Estimates, from a fitted model

For each compound: ML-estimated microhardness [GPa]; ML-estimated highest Raman-active frequency [wavenumbers]; ML-estimated thermal conductivity λ [W/(cm K)]
V3.85Ge0.15 is 3.8 300 0.185
Mn0.28Zn0.72O is 4.9 560 0.090
CeAlSi0.77Ge0.23 is 4.8 430 0.0259
Sb6InS4 is 1.0 270 0.0084
Ta2Ge is 10 280 0.136
Ca4Te7 is 1.9 200 0.0157
Ta0.99Nb0.01C is 16 590 0.59
S2O4Tm is 3.9 1100 0.0237